Machine-learning estimates, not calculations

- F-43m InSb(110) on a Pm-3m Ca3SnO(110) substrate: estimated r2SCAN+rVV10 work of separation W_sep 1.3 J/m2
- P2_13 CoSi(100) on a R-3m PtCoO2(11-20) substrate: estimated r2SCAN+rVV10 work of separation W_sep 2.7 J/m2
- Fm-3m Cu(110) on Cmce Ba5Sb4(201): estimated r2SCAN+rVV10 (remark: this method failed a lab check: work of separation) work of separation W_sep 1.7 J/m2
- R-3m Ti5Al2C3(0001) on a Fm-3m HoS(100) substrate: estimated r2SCAN+rVV10 work of separation W_sep 2.3 J/m2
- Im-3m W(110) on a Pm-3n Cr3Si(110) substrate: estimated r2SCAN+rVV10 work of separation W_sep 6.5 J/m2